Surrogate-model predictions

With ML-r²SCAN+rVV10, we obtain for orthorhombic CaAg (001)/tetragonal barium ditelluride (112) (remark: this method failed a lab check: work of separation) a separation work of 1.52 J m-2.